# Machine-learning estimates for known or invented materials (not first-principles results)

MgO14P4Th2 (C2/c) by ML-r2SCAN+U and HSE06 => static dielectric constant 10
Mo3Ga contact on Si(111) by ML-r2SCAN with HSE06 band edges (remark: this method failed a lab check) => electron barrier 0.5 eV
BrFeO (Cmc2_1) by ML-r2SCAN+U+rVV10 => formation energy -1.1 eV/atom
C2/m Nb6C5(11-1) on I4/mmm La2O2Te(103) by ML-r2SCAN+rVV10 with HSE06 band edges (remark: this method failed a lab check) => electron barrier 1.0 eV